Values estimated by a neural network for real and hypothetical materials (not first-principles results):

At the ML-r2SCAN+rVV10 level, WS₄ in Ama2 shows a mean lattice thermal conductivity with one isotope of each element at 300 K by the Boltzmann equation in r2SCAN of 6.2 W/(m K).
According to ML-DFT-r2SCAN, Sr3Y2In6Os2O20 in P-3m1 (at 300 K) has an isotopically pure lattice thermal conductivity of 3.10 W/(m K).
At the ML-r2SCAN+rVV10 level, Re₂OS₃ in P2₁2₁2 (temperature: 300) shows a mean lattice thermal conductivity with one isotope of each element at 300 K by the Boltzmann equation in r2SCAN of 25.2 W/(m K).
According to ML-r2SCAN+rVV10, EuSn3Ge2Br12 in P21212 has a mean lattice thermal conductivity with one isotope of each element at 300 K by the Boltzmann equation in r2SCAN of 0.312 W/(m K).
According to ML-DFT-r2SCAN, Cs₂Se₂S in Pmn2₁ (temperature: 300) has a mean lattice thermal conductivity with one isotope of each element at 300 K by the Boltzmann equation in r2SCAN of 0.39 W/(m K).
At the ML-r2SCAN+rVV10 level, Ge4Sb2Te7 in R-3m (temperature: 300) shows a mean lattice thermal conductivity with one isotope of each element at 300 K by the Boltzmann equation in r2SCAN of 1.38 W/(m K).
According to ML-DFT-r2SCAN, InFe₇N₈ in Cm (at 300 K) has an isotopically pure lattice thermal conductivity of 34 W/(m K).
According to ML-DFT-r2SCAN, Sr5GeP2 in C2/c (at 300 K) has an isotopically pure lattice thermal conductivity of 1.09 W/(m K).
According to ML-DFT-r2SCAN, YTaTlSbO₈ in P2₁/m has a mean lattice thermal conductivity with one isotope of each element at 300 K by the Boltzmann equation in r2SCAN of 3.5 W/(m K).
According to ML-r2SCAN+rVV10, Ca₃Fe₂O₆ in I4/mmm has a mean lattice thermal conductivity with one isotope of each element at 300 K by the Boltzmann equation in r2SCAN of 3.4 W/(m K).
According to ML-r2SCAN+rVV10, SbSe₂ in C2/m has a mean lattice thermal conductivity with one isotope of each element at 300 K by the Boltzmann equation in r2SCAN of 1.34 W/(m K).